Calculated results with some random noise added

alpha-Al2O3 (R-3c, #167), substitutional germanium on the aluminum site next to substitutional carbon on the aluminum site (Ge_Al–C_Al); approximate DFT-HSE06 (remark: C_Al–Ge_Al(-2) has rearranged away from the named sites; the host may rearrange around C_Al–Ge_Al(-2); C_Al–Ge_Al(-3) has rearranged away from the named sites; the host may rearrange around C_Al–Ge_Al(-3)); charge-state transition level (3-/2-) referenced to the VBM: 6.6 eV
diamond cubic Si (Fd-3m), C on Si's site next to C on Si's site; approximate DFT-HSE06; charge-state transition level (2-/1-) referenced to the VBM: 0.66 eV